ML-r²SCAN+rVV10 with HSE06 band edges gives a full-Heusler Co2FeAl(100)/hexagonal SrAs(10-10) stack (remark: this method failed a lab check) a ΦBn of -0.1 eV.
ML-r²SCAN+rVV10 with HSE06 band edges predicts that a cubic YH2(110)/monoclinic Te2O5(001) stack (remark: this method failed a lab check) has a ΦBn of 0.5 eV.
ML-r²SCAN+rVV10 with HSE06 band edges gives a cubic NiAl(110)/cubic CsH(100) stack (remark: this method failed a lab check) a ΦBn of 1.7 eV.
ML-r²SCAN+rVV10 with HSE06 band edges gives P4/mbm Ta3B2(110) on R3m InGaZnO4(11-20) (remark: this method failed a lab check) a ΦBn of -0.1 eV.
ML-r²SCAN+rVV10 with HSE06 band edges gives a cubic RuAl(100)/sillenite-type Bi12SiO20(100) stack (remark: this method failed a lab check) a ΦBn of 1.1 eV.
ML-r²SCAN+rVV10 with HSE06 band edges predicts that a delafossite PtCoO2(0001)/orthorhombic GeS(100) stack (remark: this method failed a lab check) has a ΦBn of 0.5 eV.
ML-r²SCAN+rVV10 with HSE06 band edges predicts that a TiSi2(001) [Fddd]/trigonal Se(10-10) stack (remark: this method failed a lab check) has a ΦBn of 1.1 eV.
ML-r²SCAN+rVV10 with HSE06 band edges gives a fcc Cu(110)/cubic CaSe(100) stack (remark: this method failed a lab check) a ΦBn of 0.8 eV.
ML-r²SCAN+rVV10 with HSE06 band edges gives a tetragonal HfSiS(001)/B1 CdO(100) stack (remark: this method failed a lab check) a ΦBn of -0.4 eV.
ML-r²SCAN+rVV10 with HSE06 band edges predicts that a hexagonal Nb2AlC(0001)/orthorhombic TiO2(110) stack (remark: this method failed a lab check) has a ΦBn of 0.5 eV.
ML-r²SCAN+rVV10 with HSE06 band edges gives an orthorhombic NiSi(111)/monoclinic Al2O3(100) stack (remark: this method failed a lab check) a ΦBn of 2.4 eV.
ML-r²SCAN+rVV10 with HSE06 band edges predicts that P-3m1 NiTe2(0001) on Fd-3m Ge(111) (remark: this method failed a lab check) has a ΦBn of 0.5 eV.
ML-r²SCAN+rVV10 with HSE06 band edges predicts that a tetragonal Mo2N(101)/hexagonal CuScO2(11-20) stack (remark: this method failed a lab check) has a ΦBn of 1.6 eV.
ML-r²SCAN+rVV10 with HSE06 band edges gives Pm-3n Nb3Pt(111) on P-3m1 Ho2O2Se(0001) (remark: this method failed a lab check; 4f levels left out) a ΦBn of 1.1 eV.
ML-r²SCAN+rVV10 with HSE06 band edges gives a hexagonal AuSn(0001)/rhombohedral Bi2Se3(0001) stack (remark: this method failed a lab check) a ΦBn of -0.9 eV.
ML-r²SCAN+rVV10 with HSE06 band edges predicts that a hexagonal HfB2(0001)/rock-salt PbPo(110) stack (remark: this method failed a lab check) has a ΦBn of -0.3 eV.
ML-r²SCAN+rVV10 with HSE06 band edges gives a cubic SrMg(100)/4H SiC(11-20) stack (remark: this method failed a lab check) a ΦBn of 1.8 eV.
ML-r²SCAN+rVV10 with HSE06 band edges gives Fm-3m Pt(100) on Pnma CaSc2O4(100) (remark: this method failed a lab check) a ΦBn of 3.0 eV.
ML-r²SCAN+rVV10 with HSE06 band edges predicts that a D019 Ti3Al(0001)/orthorhombic Sc2Se3(001) stack (remark: this method failed a lab check) has a ΦBn of 0.1 eV.
ML-r²SCAN+rVV10 with HSE06 band edges predicts that P63/mmc Zr2InN(0001) on Fm-3m TmN(100) (remark: this method failed a lab check; 4f levels left out) has a ΦBn of -0.2 eV.
ML-r²SCAN+rVV10 with HSE06 band edges predicts that a Cu3Au-type HfIr3(100)/cubic BeSe(110) stack (remark: this method failed a lab check) has a ΦBn of 1.5 eV.
ML-r²SCAN+rVV10 with HSE06 band edges gives Fm-3m Al(100) on Pnma NaMgF3(101) (remark: this method failed a lab check) a ΦBn of 3.0 eV.
ML-r²SCAN+rVV10 with HSE06 band edges predicts that P6/mmm TaB2(0001) on Fm-3m Xe(100) (remark: this method failed a lab check) has a ΦBn of 4.0 eV.
ML-r²SCAN+rVV10 with HSE06 band edges gives Fm-3m Ag(111) on F-43m AlSb(100), fit 4 (remark: this method failed a lab check) a ΦBn of 1.1 eV.